Rough figures, taken from calculations and perturbed at random.

The entry for the (W_{Hf}–Y_{Hf}) defect complex in HZO (Pc, ordered alloy) (remark: some electrons of W_Hf–Y_Hf(-4) may be the host's own; some electrons of W_Hf(-3) may be the host's own) records the approximate PBE0 pairing energy for (W_{Hf}-Y_{Hf})[-4] from W_{Hf}[-3] + Y_{Hf}[-1] (energy cost of separating the pair) as about -0.3 eV.
With exchange and correlation described by approximate r2SCAN, the pairing energy for (Ge_{C}-C_{i})[-1] from Ge_{C}[0] + C_{i}[-1] (energy cost of separating the pair) for the (Ge_{C}–C_{i}) defect complex in diamond (carbon) is 2.2 eV.
Applied to the (C_{Si}–O_{N}) defect complex in β-silicon nitride, approximate HSE06 gives the pairing energy for (C_{Si}-O_{N})[+1] from C_{Si}[0] + O_{N}[+1] (energy cost of separating the pair) as 1.7 eV.
When the (Cd_{Ga}–P_{N}) defect complex in gallium(III) nitride (remark: Cd_Ga–P_N can rearrange into a lower defect) is treated with approximate r2SCAN, the pairing energy for (Cd_{Ga}-P_{N})[0] from Cd_{Ga}[0] + P_{N}[0] (energy cost of separating the pair) is 0.54 eV.
At the approximate r2SCAN level, the pairing energy for (N_{O}-Y_{Ge})[-1] from N_{O}[0] + Y_{Ge}[-1] (energy cost of separating the pair) for the (N_{O}–Y_{Ge}) defect complex in quartz-type germania (remark: N_O–Y_Ge can rearrange into a lower defect; Y_Ge can rearrange into a lower defect) is about -0.39 eV.
